Surrogate-model predictions

1. α-quartz SiO2, Re on the Si site beside substitutional Al on the Si sublattice: surrogate HSE06 complex binding energy for total charge -2 -0.78 eV
2. beta-Ga2O3, K_Ga-V_O complex: estimated HSE06 (remark: shallow levels aren't counted) ε(0/-2) referenced to the valence band edge 3.8 eV
3. HfO2 (P21/c), migration of interstitial N, monoclinic, charge -3: estimated r2SCAN activation energy for migration 2.29 eV
4. wurtzite BeO, vacancy-mediated W_Be (V_Be partner) in the -2 charge state: ML-estimated HSE06 hopping barrier for long-range diffusion 2.53 eV
5. m-ZrO2, complex of hafnium on the zirconium site and an extra, interstitial chromium atom: ML-predicted HSE06 (remark: shallow levels aren't counted) E_C − ε(-1/-2) 0.03 eV
6. wurtzite GaN, Ag on Ga's site next to interstitial N: surrogate HSE06 neutral complex dissociation energy 2.87 eV
7. rhombohedral LaAlO3 (R-3c), Mg on Al's site next to Zr on La's site: ML-HSE06 binding energy (Fermi level at the valence band's top) 0.22 eV
8. germanium, Pd_Ge-Sn_Ge complex: ML-predicted HSE06 binding energy in the neutral charge state 0.19 eV